# Neural-network predictions for real and hypothetical materials (not first-principles results)

At the ML-DFT (r2SCAN) level, cubic AuAgCs4F2 in Fm-3m shows a high-frequency dielectric constant ε_∞ (r2SCAN) of 4.0.
At the ML-DFT (r2SCAN) level, tetragonal Ac3Mg2SiSnAs7 in I-4 shows a high-frequency dielectric constant ε_∞ (r2SCAN) of 11.
At the ML-r²SCAN+rVV10 level, monoclinic WSeBr3O2F3 in Cm shows a predicted band-gap energy of 2.6 eV.
At the ML-r²SCAN+rVV10 level, AgGaBrCl3 in P1 shows an electron band mass of 0.4 m0.
According to ML-DFT (r2SCAN), triclinic HfTi2O6 in P-1 has an isotope-pure κ_ph at T = 300 K, averaged over directions (BTE, r2SCAN) of 5 W m-1 K-1.
According to ML-DFT (r2SCAN), hexagonal N3AlTe2 in P63/mmc has an electrical resistivity at 300 K of 35 micro-ohm cm.
According to ML-r²SCAN+rVV10, the (010) face of monoclinic Nb2O13Hf4 in Pc has a specific surface energy of 1.5 J/m².
According to ML-DFT (r2SCAN), the (101) face of tetragonal Ag2RhSi2 in I4/mmm has a specific surface energy of 1.0 J/m².
At the ML-DFT (r2SCAN) level, trigonal RaSb2O6 in P-31m (temperature: 300) shows an isotope-pure κ_ph at T = 300 K, averaged over directions (BTE, r2SCAN) of 8 W m-1 K-1.
At the ML-r²SCAN+rVV10 with HSE06 band edges level, a LaSeF (10-10)/SrO2 (001) junction shows a VBO (LaSeF − SrO2) of 1.1 eV.
According to ML-HSE06 with spin–orbit coupling, the interface of In0.3125Ga0.6875As0.3125Sb0.6875 with AlPSb (Sb fraction 0.75) on a (001) InAs substrate (remark: this method failed a lab check) has a VBO (In0.3125Ga0.6875As0.3125Sb0.6875 − AlP0.25Sb0.75) of 0.4 eV.
According to ML-r²SCAN+rVV10, Pnnm Zr2Se(100) on F-43m GaAs(110) (remark: this method failed a lab check) has an ideal work of separation (W_sep) of 1.6 J/m².